Estimates, from a fitted model

Columns: ML-estimated hardness [GPa]; ML-estimated room-temperature thermal conductivity [W/m·K]; ML-estimated ΔH_f [eV/atom]; ML-estimated volume per atom V₀ [Å³]; ML-estimated Debye temperature Θ_D [kelvins]
Re0.64Rh0.36 | 6.8 56 -0.17 14.2 440
Hf2.15Ir2Sn0.85 | 9.6 6.7 -0.95 18.4 251
V0.4Co0.6Fe1.05Sb | 6.0 4.61 -0.16 15.7 319
TiH | 6.7 31.4 -0.39 9.9 592
GdCoN (P42/mmc) | 9.0 9.4 -1.03 14.4 370
CrCoPd | 2.52 25.1 -0.01 13.0 390
Ti0.7052W0.1148Ta0.1Al1.08 | 5.9 16.8 -0.37 16.1 474
BaZrAs | 3.58 2.93 -1.00 29 229
Pt2.78Rh1.22 | 0.83 73 0.02 14.6 302
Ta0.92Re0.08 | 3.51 31.1 -0.07 17.8 272
K0.9Rb0.1CdBi | 0.93 0.98 -0.36 35 138
LiMnP | 4.23 7.1 -0.72 16.2 406
Zr3Os2 | 7.8 19.2 -0.45 18.9 281
LuB6 | 25.0 42.4 -0.41 9.5 595
Li2Nd2CoIrSn2 | 4.48 7.7 -0.61 19.6 236
Na8Cd3GeP6 | 2.93 1.34 -0.46 23 293
Ta0.3Nb0.7C | 16.5 50.0 -0.74 11.0 705
Cr2GeTe | 3.13 3.83 -0.18 18.4 277
Sm3Ga2Au6 | 3.48 12.5 -0.73 20 180
Cu0.78Rh0.22 | 3.05 55 -0.01 12.2 324
Tl4GaMn3 | 1.71 6.8 0.06 21 163
Zr5.95Cr0.8245Fe0.0255Te2.2 | 5.9 5.4 -0.62 21 288
AsSe2 | 0.60 1.68 -0.11 26 166
Ag3P | 1.87 26.3 0.03 17.5 203